Surrogate-model predictions

According to estimated r2SCAN+rVV10, cubic C (111)/cubic Mg3NF3 (100) has a work per unit area to separate the interface into two free surfaces of 1.63 J/m^2.

At the estimated r2SCAN+rVV10 level, cubic GaSb (110)/orthorhombic InS (101) shows a work per unit area to separate the interface into two free surfaces of 0.42 J/m^2.

According to estimated r2SCAN+rVV10, P4/mbm Ta3B2(111) on P63/mmc SrAgP(10-12) (remark: this method failed a lab check: work of separation) has a work per unit area to separate the interface into two free surfaces of 2.34 J/m^2.

According to estimated r2SCAN+rVV10, Pm-3n Nb3Sn(110) on Pbcm TlF(100) (remark: this method failed a lab check: work of separation) has a work per unit area to separate the interface into two free surfaces of 1.36 J/m^2.

At the estimated r2SCAN+rVV10 level, Fm-3m Au(111) on Fm-3m ZrB12(100) shows a work per unit area to separate the interface into two free surfaces of 2.38 J/m^2.

According to estimated r2SCAN+rVV10, trigonal HfTe2 (0001)/hexagonal NbN (10-10) has a work per unit area to separate the interface into two free surfaces of 0.45 J/m^2.

According to estimated r2SCAN+rVV10, tetragonal Ta2B (001)/orthorhombic Sb2Se3 (100) (remark: this method failed a lab check: work of separation) has a work per unit area to separate the interface into two free surfaces of 2.58 J/m^2.

At the estimated r2SCAN+rVV10 level, Pnma Pt2Ge3(201) on I4/mmm ZrH2(101) shows a work per unit area to separate the interface into two free surfaces of 2.33 J/m^2.

At the estimated r2SCAN+rVV10 level, trigonal Co2AlSi2 (0001)/cubic ScSe (100) shows a work per unit area to separate the interface into two free surfaces of 1.96 J/m^2.

At the estimated r2SCAN+rVV10 level, bcc Nb (110)/trigonal SnS2 (0001) (remark: this method failed a lab check: work of separation) shows a work per unit area to separate the interface into two free surfaces of 3.5 J/m^2.

According to estimated r2SCAN+rVV10, TiAl (101) on a PbWO4 (001) substrate (remark: this method failed a lab check: a work of adhesion's change between two substrates) has a reversible work per unit area to separate the interface into two free surfaces of 1.77 J/m^2.

At the estimated r2SCAN+rVV10 level, cubic CaSe (100)/tetragonal CaHCl (001) shows a work per unit area to separate the interface into two free surfaces of 0.2 J/m^2.

At the estimated r2SCAN+rVV10 level, P6/mmm LaZn5(0001) on P-3m1 HfS2(0001) (remark: this method failed a lab check: work of separation) shows a work per unit area to separate the interface into two free surfaces of 0.83 J/m^2.

According to estimated r2SCAN+rVV10, orthorhombic Cu2GeTe3 (101)/fcc Pd (111) has a work per unit area to separate the interface into two free surfaces of 2.26 J/m^2.

According to estimated r2SCAN+rVV10, hexagonal Hf (10-10)/hexagonal Si3N4 (11-20) (remark: this method failed a lab check: work of separation) has a work per unit area to separate the interface into two free surfaces of 3.81 J/m^2.

According to estimated r2SCAN+rVV10, cubic TiIr3 (100)/L12 VIr3 (100) has a work per unit area to separate the interface into two free surfaces of 8.07 J/m^2.